Machine-learning estimates, not calculations

ML-predicted HSE06 predicts that interstitial C with an extra F atom between lattice sites as its nearest neighbour in diamond-cubic Ge (remark: shallow levels aren't counted) has a transition level above valence band (0/-1) of 0.47 eV. estimated HSE06 predicts that a complex of interstitial F and Mn on the Ti sublattice at nearest-neighbour separation in tetragonal SrTiO3 (I4/mcm) (remark: shallow levels aren't counted) has a thermodynamic +1/0 level above the valence band of 0.65 eV. estimated HSE06 gives Mg on La's site next to N on O's site in hexagonal La2O3 (P-3m1) (remark: shallow levels aren't counted) a transition level above valence band (+3/+1) of 2.05 eV. ML-HSE06 gives P on N's site next to S on N's site in β-Si3N4 (remark: shallow levels aren't counted) a ε(+2/+1) referenced to the valence band edge of 0.44 eV. ML-predicted HSE06 gives a B_In substitution paired with a carbon atom occupying an oxygen site in bixbyite In2O3 (remark: shallow levels aren't counted) a position of the +6/+4 level above the VBM of 1.44 eV. surrogate HSE06 gives N occupying one O site directly beside the W-on-Zr substitution in HfZrO4 (Pc) (an ordered alloy) (remark: shallow levels aren't counted) a transition level above valence band (0/-1) of 4.12 eV. ML-predicted HSE06 predicts that a nearest-neighbor pair of a fluorine interstitial and lanthanum replacing a gallium atom in hexagonal GaN (remark: shallow levels aren't counted) has a ε(+1/0) above the valence band maximum of 0.56 eV. surrogate HSE06 gives Be substituting for Al and Se occupying one O site on neighbouring sites in α-Al2O3 (remark: shallow levels aren't counted) a (+4/+3) level measured from the valence band maximum of 0.26 eV. ML-HSE06 predicts that Ta on Sn's site next to W on Sn's site in rutile SnO2 (P42/mnm) (remark: shallow levels aren't counted) has a transition level above valence band (+3/+2) of 1.94 eV. estimated HSE06 predicts that the first-neighbour pair formed by C substituting for Si and Cr at an interstitial site in α-quartz SiO2 (remark: shallow levels aren't counted) has a ε(+2/+1) − E_V of 2.69 eV. surrogate HSE06 predicts that a single Mn interstitial with one Si atom in place of a host Zr atom as its nearest neighbour in monoclinic ZrO2 (P21/c) (remark: shallow levels aren't counted) has a position of the 0/-1 level above the VBM of 4.42 eV. surrogate HSE06 predicts that sulfur on the selenium site paired with a nickel atom at an interstitial site in bulk 2H-WSe2 (remark: shallow levels aren't counted) has a thermodynamic +1/0 level above the valence band of 0.73 eV. ML-HSE06 predicts that one C atom in place of a host F atom as a nearest neighbour of interstitial C in fluorite CaF2 (remark: shallow levels aren't counted) has a (+1/0) level measured from the valence band maximum of 5.3 eV. ML-HSE06 predicts that a complex of Ag on the Si site and substitutional Au on the Si sublattice in diamond cubic Si (remark: shallow levels aren't counted) has a thermodynamic 0/-1 level above the valence band of 0.69 eV. surrogate HSE06 gives one C atom in place of a host O atom adjacent to Zr occupying one Si site in Si2N2O (Cmc21) (remark: shallow levels aren't counted) a position of the +1/0 level above the VBM of 1.43 eV. ML-HSE06 gives a Cu interstitial beside Ti at a Hf site in monoclinic HfO2 (P21/c) (remark: shallow levels aren't counted) a ε(0/-1) referenced to the valence band edge of 4.95 eV.